SmTeF (P-6m2, no. 187) by ML-r2SCAN -> mh 0.53 mₑ
In0.6875Ga0.3125P–Al0.4375Ga0.5625As heterointerface grown on GaAs(001) by ML-HSE06+SOC (remark: this method failed a lab check) -> conduction band lineup (Al0.4375Ga0.5625As measured from In0.6875Ga0.3125P) 0.41 eV
Cs2Be12Sn5As33P6 (C2/m, no. 12) by ML-SCAN -> predicted energy gap 0.00 eV
YInSb2O8 (P21/c, no. 14), at T = 300 K by ML-r2SCAN+U -> kL (no isotope scattering) 8.3 W m-1 K-1
monolayer ZrS3 on TaC(100) by ML-r2SCAN+rVV10 with HSE06 band edges (remark: this method failed a lab check) -> Schottky barrier to the conduction band 0.01 eV
CrSnF4 (I41md, no. 109) by ML-r2SCAN+U -> conduction-band effective mass 1.57 mₑ
glassy Ge53S28Te19 by ML-r2SCAN with HSE06's shift (remark: a learned potential made the glass; this method failed a lab check) -> predicted Tauc band gap 0.51 eV
LiK11As12F72 (C2/m, no. 12) by ML-HSE06 -> predicted energy gap 7.49 eV